{"compound": "Cu3RhPbAu3O12", "space_group": "Im-3", "system": "neutral oxygen-site vacancy (V_{O}), O-rich", "method": "ML-r2SCAN", "formation energy [eV]": 1.0}